Surrogate-model predictions

Calculations on Y on Zr's site next to interstitial N in monoclinic ZrO2 with surrogate HSE06 (remark: shallow levels aren't counted) yield a position of the +2/+1 level above the VBM of 1.21 eV.
With ML-predicted HSE06, we obtain for arsenic on the hafnium site paired with a C_i interstitial in monoclinic HfO2 (remark: shallow levels aren't counted) a transition level above valence band (+3/+1) of 2.87 eV.
Calculations on Si in place of one Ga atom paired with a Sr_Ga substitution in β-Ga2O3 with estimated HSE06 (remark: shallow levels aren't counted) yield a +1/0 ionization level above the VBM of 0.68 eV.
With surrogate HSE06, we obtain for a complex of substitutional Hf on the Al sublattice and interstitial N in sapphire (Al2O3) (remark: shallow levels aren't counted) a -1/-2 thermodynamic level (from VBM) of 7.62 eV.
With ML-HSE06, we obtain for a single Al atom replacing Hf as a nearest neighbour of the Re-on-Hf substitution in Hf0.5Zr0.5O2 in hafnia's polar orthorhombic form, with Hf and Zr in alternate (001) planes (remark: shallow levels aren't counted) a ε(+1/0) above the valence band maximum of 2.95 eV.
With ML-HSE06, we obtain for the Ga_C-C_i pair in cubic diamond (C) (remark: shallow levels aren't counted) a position of the -1/-2 level above the VBM of 4.3 eV.
With ML-HSE06, we obtain for the Bi_Si substitutional defect as a nearest neighbour of the Be_C substitutional defect in 3C-SiC (remark: shallow levels aren't counted) a ε(+1/0) referenced to the valence band edge of 0.58 eV.